Compound & Symmetry & Method & Result \\
\hline
BeCd$_7$Ge$_{11}$Se$_{28}$O$_2$ & Pna2$_1$ & ML-r2SCAN, quasi-harmonic to first order & mean linear thermal expansion at 300 K by r2SCAN 9.5 10⁻⁶/K \\
49.7SiO$_2$-42.2MgO-8.1La$_2$O$_3$ glass (mol%) & - & an ML model of a learned potential & density 3.35 g/cm³ \\